Estimates, from a fitted model

For each compound: ML-estimated band gap [electron-volts]; ML-estimated thermal conductivity [W/(m K)]; ML-estimated fusion temperature [K]; ML-estimated Young's modulus [gigapascals]
RuSi0.51Ge0.49: 0.19 6.8 1900 240
Tb4Al12Hg3As12S9: 1.54 1.67 1500 73
In2FeBiS6: 1.01 1.02 1200 58
KAlS2: 4.48 2.34 1300 31
Na0.94Li0.06Cl: 8.32 3.84 980 35
Cu2O0.68S3.32Se: 1.71 1.27 650 43
Rb2AgDyI6: 3.02 0.325 860 18
ScAgS2: 2.07 1.37 1500 71
Eu0.96Ba0.04SiS3: 2.39 1.38 1400 56
lead tetrabromide (PbBr4): 2.12 0.55 390 13
BiOCl0.16Br0.84: 2.75 0.88 890 58
Cs2Ga2GeSe6: 2.31 0.67 1000 27
Zn0.87Cu0.13Se (P63mc): 2.13 3.81 1500 70
tellurium dichloride (TeCl2): 2.32 1.22 480 21
CsLiO: 3.42 1.39 910 31
K2CeV0.15P1.85O8: 2.42 2.37 1300 67
Gd5ClO7: 5.33 2.69 2500 140
Ag1.95Cu0.05BiI5: 1.75 0.248 670 19
Ba2Cu2B4S10: 2.59 1.29 1100 45
RbAlSe2: 3.53 1.19 1100 22
Zn0.31Ga0.7P0.69S0.3: 2.36 12.1 1600 120
Al0.8Ga0.2N: 5.32 27.3 2500 300
K2NaTmCl6: 6.70 1.13 970 27
Cs0.1Rb0.9Br: 6.87 1.53 920 16